{"compound": "Li(110) deposited on TaC(001)", "method": "ML-r2SCAN+rVV10", "remark": "this method failed a lab check", "contact angle [deg]": 0}
{"compound": "Hg5Ag9Ge6", "space_group": "P-1", "method": "ML-r²SCAN", "interband imaginary permittivity ε″ at 1.5 eV": 31.9}
{"compound": "Co20Ga3InC8", "space_group": "P2", "method": "ML-r²SCAN", "interband imaginary permittivity ε″ at 5 eV": 10.4}
{"compound": "CaY5Zn3Pt20", "space_group": "I-4m2", "method": "ML-r²SCAN", "interband imaginary permittivity ε″ at 2 eV": 24.2}